# ML estimates (not simulated directly)

When In₂MnZr₆ (space group P6̄2m, #189) is calculated with ML-r2SCAN meta-GGA, the modulus of rigidity (G) is 44.1 GPa.
When MnFeB₄Rh₁₀ (space group Cm, #8) is calculated with ML-r2SCAN meta-GGA, the modulus of rigidity (G) is 89 GPa.
We ran ML-r2SCAN meta-GGA on AgMg₃Ca₂ (space group P6₃/mmc, #194) and found that its modulus of rigidity (G) is 19.1 GPa.
When Nb₄NaK₃O₁₂ (space group Im3̄m, #229) is calculated with ML-r2SCAN meta-GGA, the modulus of rigidity (G) is 114 GPa.